Estimated by a model fitted to DFT

ML-r2SCAN+rVV10 run on Fm-3m Li2S(111) on top of Cmcm BaCu4S3(010) finished: work of separation = 0.5 J/m²
ML-r2SCAN+rVV10 run on Cmcm ZrSi(010) on Ima2 Ba2In2O5(100) (remark: this method failed a lab check: work of separation) finished: work of separation = 2.1 J/m²
ML-r2SCAN+rVV10 run on Fdd2 PdF4(110) on top of Cmme Pb2OClF(001) finished: work of separation = 1.3 J/m²
ML-r2SCAN+rVV10 run on Pnma TiB(001) on top of Pm-3m NbO(100) finished: work of separation = 5.9 J/m²
ML-r2SCAN+rVV10 run on Fm-3m NbC(100) on top of I4/mcm Hf2Si(101) finished: work of separation = 3.2 J/m²
ML-r2SCAN+rVV10 run on Im-3m Nb(111) on top of Fm-3m Au(110) finished: work of separation = 4.2 J/m²
ML-r2SCAN+rVV10 run on Pm-3n Nb3Te(111) on top of P42/nmc ZrO2(101) (remark: this method failed a lab check: work of separation) finished: work of separation = 1.8 J/m²
ML-r2SCAN+rVV10 run on TiN(001) on top of YB-ended aluminium diboride-structured YB2(11−21) (remark: this method has passed no lab check, and failed one on pairs that react) finished: work of separation = 1.7 J/m²
ML-r2SCAN+rVV10 run on Fm-3m PmPo(100) on top of Fd-3m YIr2(111) finished: work of separation = 2.2 J/m²
ML-r2SCAN+rVV10 run on I41/amd WB(001) on top of P63/mmc La(0001) finished: work of separation = 3.3 J/m²
ML-r2SCAN+rVV10 run on P6/mmm YGa2(0001) on Pm-3m PrHg(111) finished: work of separation = 2.2 J/m²
ML-r2SCAN+rVV10 run on P4/mcc NbTe4(110) on top of I4/mmm Na4OI2(001) (remark: this method failed a lab check: work of separation) finished: work of separation = 0.2 J/m²